{"formula": "P63/mmc MoS2(0001)/Pm-3m BaSnO3(110) heterointerface", "xc": "ML-r2SCAN+rVV10 with HSE06 band edges", "valence offset (film less substrate) [eV]": 2.0}
{"formula": "F-43m HfPdSn(110)/Imma MgB7(011) heterointerface", "xc": "ML-r2SCAN+rVV10 with HSE06 band edges", "valence offset (film less substrate) [eV]": 0.7}
{"formula": "P42/mnm MgF2(110) on I4/mmm SnF4(001)", "xc": "ML-r2SCAN+rVV10 with HSE06 band edges", "valence offset (film less substrate) [eV]": 0.8}
{"formula": "P63/mmc InGaO3(0001)/F-43m BeS(111)A heterointerface, coincidence cell 3", "xc": "ML-r2SCAN+rVV10 with HSE06 band edges", "valence offset (film less substrate) [eV]": -2.1}
{"formula": "P21/c La2Si2O7(001)/I-42m Cu2CdSiTe4(001) heterointerface", "xc": "ML-r2SCAN+rVV10 with HSE06 band edges", "valence offset (film less substrate) [eV]": -3.3}
{"formula": "F-43m InP(100)/Fm-3m Xe(100) heterointerface", "xc": "ML-r2SCAN+rVV10 with HSE06 band edges", "valence offset (film less substrate) [eV]": 3.2}
{"formula": "P2/c ScNbO4(110)/F-43m AlP(100) heterointerface", "xc": "ML-r2SCAN+rVV10 with HSE06 band edges", "valence offset (film less substrate) [eV]": -3.3}
{"formula": "I-42d CdSnP2(110)/R-3c GaF3(10-14) heterointerface", "xc": "ML-r2SCAN+rVV10 with HSE06 band edges", "valence offset (film less substrate) [eV]": 5.3}
{"formula": "Pnma MoO3(100) on P42/mnm SnO2(101)", "xc": "ML-r2SCAN+rVV10 with HSE06 band edges", "valence offset (film less substrate) [eV]": -1.3}
{"formula": "P63/mmc BN(0001)/I4/mcm BaTe2(112) heterointerface", "xc": "ML-r2SCAN+rVV10 with HSE06 band edges", "valence offset (film less substrate) [eV]": -2.9}
{"formula": "P63/mmc Mg3BN3(10-10) on F-43m BN(110)", "xc": "ML-r2SCAN+rVV10 with HSE06 band edges", "valence offset (film less substrate) [eV]": 1.4}
{"formula": "Cmcm CaPtO3(010)/P3221 SiO2(01-11) heterointerface", "xc": "ML-r2SCAN+rVV10 with HSE06 band edges", "valence offset (film less substrate) [eV]": 2.2}
{"formula": "P42/mnm GeO2(100)/R-3c Al2O3(01-12) heterointerface, coincidence cell 2", "xc": "ML-r2SCAN+rVV10 with HSE06 band edges", "valence offset (film less substrate) [eV]": 0.4}
{"formula": "I-42d ZnSnAs2(110)/P3121 B2O3(01-11) heterointerface", "xc": "ML-r2SCAN+rVV10 with HSE06 band edges", "valence offset (film less substrate) [eV]": 4.4}
{"formula": "F-43m LiZnN(110) on P-4m2 AlInAs2(112) [zincblende (110)]", "xc": "ML-r2SCAN+rVV10 with HSE06 band edges", "valence offset (film less substrate) [eV]": -0.4}
{"formula": "Fm-3m LiBr(100) on P63mc MgTe(10-10), fit 2", "xc": "ML-r2SCAN+rVV10 with HSE06 band edges", "valence offset (film less substrate) [eV]": -1.9}
{"formula": "Ia-3 Sc2O3(100)/F-43m BeS(100) heterointerface, coincidence cell 2", "xc": "ML-r2SCAN+rVV10 with HSE06 band edges", "valence offset (film less substrate) [eV]": -2.2}
{"formula": "F-43m GaSb(110)/C2/c LaNbO4(22-1) heterointerface", "xc": "ML-r2SCAN+rVV10 with HSE06 band edges", "valence offset (film less substrate) [eV]": 3.9}
{"formula": "P4/nmm BiOCl(001)/C2/c VS4(11-1) heterointerface", "xc": "ML-r2SCAN+rVV10 with HSE06 band edges", "valence offset (film less substrate) [eV]": -2.7}
{"formula": "P63/mmc K3As(10-10)/F-43m AlSb(110) heterointerface", "xc": "ML-r2SCAN+rVV10 with HSE06 band edges", "valence offset (film less substrate) [eV]": 0.5}
{"formula": "Fm-3m LiI(100)/P-4m2 Si3Ge(110) [diamond structure (100)] heterointerface", "xc": "ML-r2SCAN+rVV10 with HSE06 band edges", "valence offset (film less substrate) [eV]": -1.8}
{"formula": "Cmc21 ZrGeTe4(010) on P63/mmc MoSe2(0001)", "xc": "ML-r2SCAN+rVV10 with HSE06 band edges", "valence offset (film less substrate) [eV]": 0.5}
{"formula": "Cmcm YBO3(100)/F-43m GaAs(110) heterointerface", "xc": "ML-r2SCAN+rVV10 with HSE06 band edges", "valence offset (film less substrate) [eV]": -3.6}
{"formula": "C2/c BiVO4(010)/Pnma SrH2(001) heterointerface", "xc": "ML-r2SCAN+rVV10 with HSE06 band edges", "valence offset (film less substrate) [eV]": -0.9}
{"formula": "Pmc21 AlInN2(010) [wurtzite (10-10)] on P-4m2 HgCdTe2(100) [zincblende (110)], fit 4", "xc": "ML-r2SCAN+rVV10 with HSE06 band edges", "valence offset (film less substrate) [eV]": -1.2}
{"formula": "F-43m InP(110)/F-43m TmPtSb(110) heterointerface", "xc": "ML-r2SCAN+rVV10 with HSE06 band edges", "remark": "4f levels left out", "valence offset (film less substrate) [eV]": -1.3}
{"formula": "R-3m TlErS2(0001) on P-4m2 Si3Ge(110) [diamond structure (100)]", "xc": "ML-r2SCAN+rVV10 with HSE06 band edges", "remark": "4f levels left out", "valence offset (film less substrate) [eV]": 0.0}
{"formula": "Fm-3m Mg2Si(110)/Fd-3m C(110) heterointerface", "xc": "ML-r2SCAN+rVV10 with HSE06 band edges", "valence offset (film less substrate) [eV]": 0.5}
{"formula": "Pnma TaVO5(100)/F-43m BP(111)B heterointerface", "xc": "ML-r2SCAN+rVV10 with HSE06 band edges", "valence offset (film less substrate) [eV]": -2.9}
{"formula": "P41212 TeO2(101)/F-43m ZnS(110) heterointerface", "xc": "ML-r2SCAN+rVV10 with HSE06 band edges", "valence offset (film less substrate) [eV]": -1.1}
{"formula": "R-3 CaSnO3(10-14)/F-43m CdTe(110) heterointerface", "xc": "ML-r2SCAN+rVV10 with HSE06 band edges", "valence offset (film less substrate) [eV]": -2.7}
{"formula": "P63/mmc AgAlO2(10-10) on Fd-3m Si(100)", "xc": "ML-r2SCAN+rVV10 with HSE06 band edges", "valence offset (film less substrate) [eV]": -1.8}